ML-r2SCAN predicts that the (001) surface of Pa2SeO6 [P-1] has an ionization potential of 6.2 eV.